# A fitted model's guesses (not calculations)

Task: estimate the ML-r2SCAN+rVV10 with HSE06 band edges result for monolayer SnSe on W(110) (remark: this method failed a lab check).
Answer: electron barrier 0.7 eV

Q: What does ML-r2SCAN+U give for Sr3Cr2Ni3Bi2O12 [C2/m]?
A: The formation energy is -2.1 eV/atom.

Q: What does ML-r2SCAN meta-GGA give for Mg2Zn2TeSe3 [P21]?
A: The electronic permittivity by r2SCAN is 5.4.

Task: estimate the ML-r2SCAN+rVV10 result for a hexagonal PtSb(10-10)/monoclinic CuAl(11-2) junction (remark: this method failed a lab check).
Answer: work of separation 1.9 J/m²

Task: estimate the ML-r2SCAN meta-GGA result for a film of ZrGe2 on AlGaSb2(110).
Answer: interface energy 0.8 J/m²

Q: What does ML-r2SCAN meta-GGA give for a (110)-oriented surface of Sr3Zn [Cm]?
A: The work function is 2.6 eV.

Task: estimate the ML-r2SCAN with HSE06 band edges result for the Ca self-interstitial (Ca_{i}) in Ba15CaO4F24 [Cm] (in the growth that favours it most) (remark: further charges may be stable).
Answer: formation energy with Fermi level in mid gap -0.5 eV

Task: estimate the ML-HSE06 hybrid DFT result for CaMg2Ti2O7 [Cmc21].
Answer: predicted band gap 4.1 eV

Task: estimate the ML-r2SCAN+rVV10 result for Ba4Y2O [I4/mcm].
Answer: predicted band gap 0.0 eV

Task: estimate the ML-r2SCAN meta-GGA result for SrCaLa2Ru [P4/mmm].
Answer: bulk modulus 32 GPa

Task: estimate the ML-r2SCAN+rVV10 with HSE06 band edges result for cubic K2Pt(110) covered by cubic GaP(110).
Answer: valence offset (film less substrate) 0.7 eV

Task: estimate the ML-r2SCAN+rVV10 with HSE06 band edges result for a film of monoclinic MoO2(10-1) on cubic GeTe(100) (remark: this method failed a lab check).
Answer: electron barrier 0.6 eV